Estimated by a model fitted to DFT

estimated hybrid DFT (HSE06) run on monoclinic HfO2 (P21/c), Ni on Hf's site next to interstitial Cr finished: pairing energy for (Ni_Hf–Cr_i)^{+1} from Ni_Hf^{-2} + Cr_i^{+3} (positive means attraction) = 2.64 eV
ML-estimated hybrid DFT (HSE06) run on InGaZnO4 (P2/m), Te on O's site next to interstitial Cr, an ordered alloy finished: pairing energy for EF = Ev + Eg/2 (positive means attraction) = 0.39 eV
surrogate hybrid DFT (HSE06) run on zinc blende ZnS (F-43m), pair made of N on the S site and Ba on the Zn site (N_S–Ba_Zn) finished: pairing energy for p-type limit, EF = Ev (positive means attraction) = 0.93 eV
ML-hybrid DFT (HSE06) run on wurtzite AlN (P63mc), pair made of Si on the Al site and Mo on the Al site (Si_Al–Mo_Al) finished: pairing energy for n-type limit, EF = Ec (positive means attraction) = 1.23 eV
ML-estimated DFT (r2SCAN) run on zinc blende AlAs, Ru_i migration, charge state 0 finished: migration barrier = 1.1 eV
ML-predicted DFT (r2SCAN) run on zinc blende GaAs, Br_i migration, charge state +3 finished: migration barrier = 1.53 eV
ML-predicted hybrid DFT (HSE06) run on 3C-SiC (F-43m), pair made of O on the C site and Ge on the Si site (O_C–Ge_Si) (remark: shallow levels aren't counted) finished: (+1/+2) level relative to the valence band maximum = 1.73 eV
estimated hybrid DFT (HSE06) run on wurtzite GaN (P63mc), Se on N's site next to interstitial Mn (remark: shallow levels aren't counted) finished: (+2/+3) level relative to the valence band maximum = 0.94 eV
ML-predicted hybrid DFT (HSE06) run on bixbyite In2O3, pair made of Co at an interstitial site and Hf on the In site (Co_i–Hf_In) (remark: shallow levels aren't counted) finished: (+2/+3) level's depth below the conduction band minimum = 1.05 eV
estimated hybrid DFT (HSE06) run on h-BN, Zn on B's site next to interstitial N (remark: shallow levels aren't counted) finished: (-1/0) level relative to the valence band maximum = 2.9 eV
estimated hybrid DFT (HSE06) run on 2H-MoS2, pair made of Cu at an interstitial site and Li on the Mo site (Cu_i–Li_Mo) finished: pairing energy for (Li_Mo–Cu_i)^{-1} from Li_Mo^{-2} + Cu_i^{+1} (positive means attraction) = 1.59 eV
ML-estimated hybrid DFT (HSE06) run on beta-Si3N4 (P63/m), C on Si's site next to I on N's site (remark: shallow levels aren't counted) finished: (-2/0) level relative to the valence band maximum = 4.38 eV
ML-predicted hybrid DFT (HSE06) run on monoclinic Ga2O3, pair made of Mn at an interstitial site and Cl on the O site (Mn_i–Cl_O) finished: pairing energy for (Cl_O–Mn_i)^{+3} from Cl_O^{+1} + Mn_i^{+2} (positive means attraction) = -1.03 eV
ML-estimated hybrid DFT (HSE06) run on α-quartz SiO2, pair made of Te on the O site and Hf on the Si site (Te_O–Hf_Si) finished: pairing energy for (Hf_Si–Te_O)^{+2} from Hf_Si^{0} + Te_O^{+2} (positive means attraction) = 1.84 eV
estimated hybrid DFT (HSE06) run on argutite (GeO2), pair made of Sc on the Ge site and La on the Ge site (Sc_Ge–La_Ge) (remark: shallow levels aren't counted) finished: (0/+1) level relative to the valence band maximum = 0.62 eV
ML-estimated DFT (r2SCAN) run on ZnO (P63mc), Fe migration by the interstitial mechanism, wurtzite, charge +2 finished: migration barrier = 0.84 eV